{"compound": "Mn3Se8Ta2", "space_group": "Pbam", "method": "ML-r2SCAN meta-GGA", "elastic constant C12 [GPa]": 9}
{"compound": "H2Ni2B12O21", "space_group": "C2/c", "method": "ML-r²SCAN+U", "elastic constant C12 [GPa]": 57}
{"compound": "HoLiSe2", "space_group": "Cm", "method": "ML-r2SCAN meta-GGA", "elastic constant C12 [GPa]": 25}
{"compound": "Cu6In9La5Ni5", "space_group": "P3m1", "method": "ML-r2SCAN meta-GGA", "elastic constant C12 [GPa]": 63}
{"compound": "Mg10O24P6S", "space_group": "P-3", "method": "ML-r2SCAN meta-GGA", "elastic constant C12 [GPa]": 74}
{"compound": "Al2C3Ga4Nb9Rh3", "space_group": "Fd-3m", "method": "ML-r2SCAN meta-GGA", "elastic constant C12 [GPa]": 131}
{"compound": "Ta4ZnInAgAu", "space_group": "P-62m", "method": "ML-r2SCAN meta-GGA", "elastic constant C12 [GPa]": 140}
{"compound": "Y5Ni2Al3", "space_group": "Cmcm", "method": "ML-r2SCAN meta-GGA", "elastic constant C12 [GPa]": 50}
{"compound": "Ge3InIr2Sc2", "space_group": "Cm", "method": "ML-r2SCAN meta-GGA", "elastic constant C12 [GPa]": 89}
{"compound": "AgIr2Mg3", "space_group": "P4/mmm", "method": "ML-r2SCAN meta-GGA", "elastic constant C12 [GPa]": 73}
{"compound": "CoIr2La8Rh", "space_group": "P2/m", "method": "ML-r2SCAN meta-GGA", "elastic constant C12 [GPa]": 29}
{"compound": "B2Ca18NRh3", "space_group": "R-3m", "method": "ML-r²SCAN+rVV10", "elastic constant C12 [GPa]": 16}
{"compound": "As6Ba2Pd7Ti3", "space_group": "R3m", "method": "ML-r2SCAN meta-GGA", "elastic constant C12 [GPa]": 80}
{"compound": "calcium tin oxide", "space_group": "P-1", "method": "ML-r2SCAN meta-GGA", "elastic constant C12 [GPa]": 93}
{"compound": "AuGaTe2", "space_group": "I-42d", "method": "ML-r2SCAN meta-GGA", "elastic constant C12 [GPa]": 49}
{"compound": "F7K3Sn", "space_group": "Cm", "method": "ML-r2SCAN meta-GGA", "elastic constant C12 [GPa]": 21}
{"compound": "Ni14GaSi", "space_group": "P4/mmm", "method": "ML-r2SCAN meta-GGA", "elastic constant C12 [GPa]": 147}
{"compound": "Hf6N2O", "space_group": "P-31m", "method": "ML-r2SCAN meta-GGA", "elastic constant C12 [GPa]": 119}
{"compound": "FeGa4LaY12", "space_group": "P-62m", "method": "ML-r2SCAN meta-GGA", "elastic constant C12 [GPa]": 34}
{"compound": "F3I3ScY", "space_group": "R-3c", "method": "ML-r²SCAN+rVV10", "elastic constant C12 [GPa]": 16}
{"compound": "CuGa8Zr2", "space_group": "P4/mmm", "method": "ML-r2SCAN meta-GGA", "elastic constant C12 [GPa]": 63}
{"compound": "LaMgInGe", "space_group": "Pmmm", "method": "ML-r2SCAN meta-GGA", "elastic constant C12 [GPa]": 36}
{"compound": "AgBa2GeSc", "space_group": "Cmc21", "method": "ML-r2SCAN meta-GGA", "elastic constant C12 [GPa]": 19}
{"compound": "Ba8Hf6Co3Ag2Hg", "space_group": "R-3m", "method": "ML-r²SCAN+rVV10", "elastic constant C12 [GPa]": 20}